Machine-learning estimates, not calculations

ML-predicted r²SCAN+rVV10 run on FeB (210) on BaZrN2 (001) (remark: this method failed a lab check: work of separation) finished: work of separation per unit area = 1.04 J m-2
ML-predicted r²SCAN+rVV10 run on Nb2Se3 (10-1) on Sr2PdO3 (001) (remark: this method failed a lab check: work of separation) finished: work of separation per unit area = 0.57 J m-2
ML-predicted r²SCAN+rVV10 run on CuScO2 (11-20) on CaF2 (110) finished: work of separation per unit area = 1.46 J m-2
ML-predicted r²SCAN+rVV10 run on Nb3Pt (110) on SrCl2 (110) (remark: this method failed a lab check: work of separation) finished: work of separation per unit area = 1.1 J m-2
ML-predicted r²SCAN+rVV10 run on IrGe (001) on Lu2Si2O7 (010) (remark: this method failed a lab check: work of separation) finished: work of separation per unit area = 1.25 J m-2
ML-predicted r²SCAN+rVV10 run on BiInO3 (100) on Cu3TaSe4 (110) finished: work of separation per unit area = 0.86 J m-2
ML-predicted r²SCAN+rVV10 run on MoSi2 (101) on BaH2 (100) (remark: this method failed a lab check: work of separation) finished: work of separation per unit area = 1.48 J m-2
ML-predicted r²SCAN+rVV10 run on NbO (110) on InAs (110) (remark: this method failed a lab check: work of separation) finished: work of separation per unit area = 2.04 J m-2
ML-predicted r²SCAN+rVV10 run on TmTl (111) on InF3 (0001) (remark: this method failed a lab check: work of separation) finished: work of separation per unit area = 3.23 J m-2
ML-predicted r²SCAN+rVV10 run on Fm-3m NbN(100) on P63/mmc BN(0001) (remark: this method failed a lab check: work of separation) finished: work of separation per unit area = 0.42 J m-2
ML-predicted r²SCAN+rVV10 run on V3Sb (110) on ferroelectric orthorhombic HfO2 (110) (remark: this method failed a lab check: work of separation) finished: work of separation per unit area = 3.13 J m-2
ML-predicted r²SCAN+rVV10 run on TmAu (111) on trigonal GeO2 (10-10) (remark: this method failed a lab check: work of separation) finished: work of separation per unit area = 3.76 J m-2